Surrogate-model predictions

| compound | theory | remark | ideal work of separation [J m⁻²] |
|---|---|---|---|
| Fd-3m PrPt2(110) on P6/mmm NbB2(0001) | ML-r2SCAN+rVV10 | - | 4.26 |
| P213 RhSi(100) on Fm-3m NbC(100) | ML-r2SCAN+rVV10 | - | 2.77 |
| Co(0001) coating on BeO(10−10) (wurtzite type) | ML-r2SCAN+rVV10 | this method failed a lab check: a work of adhesion's change between two substrates | 0.87 |
| Er2O2Se(01-11) [P-3m1]/Tm2O2S(01-11) [P-3m1] interface | ML-r2SCAN+rVV10 | - | 1.62 |
| Mo(110) [Im-3m]/AgAlTe2(110) [I-42d] interface | ML-r2SCAN+rVV10 | this method failed a lab check: work of separation | 2.01 |
| In(101) on V-ended V3Si(001) (A15 structure) | ML-r2SCAN+rVV10 | this method has passed no lab check, and failed one on pairs that react | 2.42 |
| K2PtCl6(110) [Fm-3m]/Mg2Sn(110) [Fm-3m] interface | ML-r2SCAN+rVV10 | - | 0.65 |
| CsPbF3(110) [Pm-3m]/Ba2MgWO6(110) [Fm-3m] interface | ML-r2SCAN+rVV10 | - | 0.99 |
| HoN(100) [Fm-3m]/SiO2(001) [I-42d] interface | ML-r2SCAN+rVV10 | - | 2.88 |
| LaH2(110) [Fm-3m]/KErS2(0001) [R-3m] interface | ML-r2SCAN+rVV10 | this method failed a lab check: work of separation | 0.56 |
| Cu(111) [Fm-3m]/Th3P4(110) [I-43d] interface | ML-r2SCAN+rVV10 | this method failed a lab check: work of separation | 2.12 |
| Mo(110) [Im-3m]/LiC(011) [Immm] interface | ML-r2SCAN+rVV10 | this method failed a lab check: work of separation | 2.09 |